Surrogate-model predictions

According to ML-estimated r2SCAN+rVV10, the N-ended ε-TaN-structured TaN(112̄1)–Li(110) interface (remark: this method has passed no lab check, and failed one on pairs that react) has a work of separation W_sep of 2.55 J/m².
At the ML-estimated r2SCAN+rVV10 level, YSF(0001) (P6₃/mmc) deposited on BaS₃(100) (P4̄2₁m) shows a work of separation W_sep of 1.28 J/m².
At the ML-estimated r2SCAN+rVV10 level, CoSn₂(110) (I4/mcm) deposited on RbTmS₂(101̄4) (R3̄m) (remark: this method failed a lab check: work of separation) shows a work of separation W_sep of 0.77 J/m².
At the ML-estimated r2SCAN+rVV10 level, P4132 Nb3Al2C(110) on I-43d Sc4C3(110) (remark: this method failed a lab check: work of separation) shows a work of separation W_sep of 3.28 J/m².
At the ML-estimated r2SCAN+rVV10 level, Im-3m Li(111) on Pm-3m Ni3Ge(110) shows a work of separation W_sep of 2.72 J/m².
At the ML-estimated r2SCAN+rVV10 level, Mn₂Au(110) (I4/mmm) deposited on MoSi₂(001) (I4/mmm) shows a work of separation W_sep of 2.8 J/m².
At the ML-estimated r2SCAN+rVV10 level, Mo(110) (Im3̄m) deposited on ThRh₃(110) (Pm3̄m) shows a work of separation W_sep of 4.82 J/m².
At the ML-estimated r2SCAN+rVV10 level, CuSe₂(010) (Pnnm) deposited on CuTe(001) (Pmmn) shows a work of separation W_sep of 0.29 J/m².
According to ML-estimated r2SCAN+rVV10, LaCd(110) (Pm3̄m) deposited on Hf₅Ge₃(101̄0) (P6₃/mcm) has a work of separation W_sep of 2.69 J/m².
At the ML-estimated r2SCAN+rVV10 level, CuAl₂(110) (I4/mcm) deposited on Be(101̄0) (P6₃/mmc) shows a work of separation W_sep of 2.48 J/m².
At the ML-estimated r2SCAN+rVV10 level, Nb₃Au(110) (Pm3̄n) deposited on RbIO₃(112̄0) (R3m) (remark: this method failed a lab check: work of separation) shows a work of separation W_sep of 4.53 J/m².
According to ML-estimated r2SCAN+rVV10, NbN(100) (Fm3̄m) deposited on Er₂O₂Se(0001) (P3̄m1) (remark: this method failed a lab check: work of separation) has a work of separation W_sep of 1.96 J/m².
At the ML-estimated r2SCAN+rVV10 level, Na(110) (Im3̄m) deposited on Ta₃AlC₂(0001) (P6₃/mmc) shows a work of separation W_sep of 1.42 J/m².
According to ML-estimated r2SCAN+rVV10, NbRh₃(100) (Pm3̄m) deposited on LaS(100) (Fm3̄m) has a work of separation W_sep of 2.55 J/m².
At the ML-estimated r2SCAN+rVV10 level, Mo₂C(101) (Pbcn) deposited on Hf₃Te₂(001) (I4/mmm) shows a work of separation W_sep of 1.47 J/m².
According to ML-estimated r2SCAN+rVV10, Pm-3n V3Sn(100) on P6/mmm TaB2(10-12) has a work of separation W_sep of 4.06 J/m².
At the ML-estimated r2SCAN+rVV10 level, DyH₂(111) (Fm3̄m) deposited on Sn(110) (I4₁/amd) shows a work of separation W_sep of 1.32 J/m².
According to ML-estimated r2SCAN+rVV10, Cu3Au(111) on TaC(110) (rock salt structure) (remark: this method has passed no lab check, and failed one on pairs that react) has a work of separation W_sep of 3.62 J/m².
According to ML-estimated r2SCAN+rVV10, La(0001) (P6₃/mmc) deposited on WC(112̄0) (P6̄m2) has a work of separation W_sep of 3.34 J/m².
According to ML-estimated r2SCAN+rVV10, Pm-3m LiTl(110) on Fm-3m Pt(111) has a work of separation W_sep of 3.16 J/m².
At the ML-estimated r2SCAN+rVV10 level, I41/amd Mo2N(001) on Pmna PdP2O6(010) (remark: this method failed a lab check: work of separation) shows a work of separation W_sep of 1.57 J/m².
According to ML-estimated r2SCAN+rVV10, Pnma Ba3GeO(010) on Pnma GdAlO3(001) has a work of separation W_sep of 0.89 J/m².
According to ML-estimated r2SCAN+rVV10, Cu₂CdGeSe₄(001) (I4̄2m) deposited on BaZrO₃(100) (Pm3̄m) has a work of separation W_sep of 0.84 J/m².
According to ML-estimated r2SCAN+rVV10, BaI₂(001) (Pnma) deposited on Na₂PtO₂(011) (Immm) has a work of separation W_sep of 0.4 J/m².
At the ML-estimated r2SCAN+rVV10 level, Pm-3m VTc(110) on R-3m Sb(0001) shows a work of separation W_sep of 1.91 J/m².
At the ML-estimated r2SCAN+rVV10 level, ZnSnP₂(110) (I4̄2d) deposited on Ca₃WO₆(010) (P2₁/c) shows a work of separation W_sep of 1.23 J/m².
According to ML-estimated r2SCAN+rVV10, the ε-TaN-structured TaN(112̄0)–Ce(111) interface (remark: this method has passed no lab check, and failed one on pairs that react) has a work of separation W_sep of 3.2 J/m².
At the ML-estimated r2SCAN+rVV10 level, ZrW₂(110) (Fd3̄m) deposited on TaN(101̄1) (P6̄2m) shows a work of separation W_sep of 4.09 J/m².
According to ML-estimated r2SCAN+rVV10, P6/mmm LaGa2(0001) on Cmcm ZrSi2(001) has a work of separation W_sep of 2.11 J/m².
According to ML-estimated r2SCAN+rVV10, Te(101̄0) (P3₁21) deposited on Ga₄GeO₈(001) (C2/m) has a work of separation W_sep of 0.37 J/m².
At the ML-estimated r2SCAN+rVV10 level, WN(101̄0) (P6̄m2) deposited on SrZn₂As₂(101̄1) (P3̄m1) (remark: this method failed a lab check: work of separation) shows a work of separation W_sep of 0.8 J/m².
According to ML-estimated r2SCAN+rVV10, the 4H-structured SiC(101̄0)–Bi(0001) interface (remark: this method failed its lab check) has a work of separation W_sep of 1.2 J/m².